ML estimates for known or invented materials (not first-principles results).

TlAuScCl6 (C2) by ML-r²SCAN+rVV10 -> effective mass of electrons 9 m_e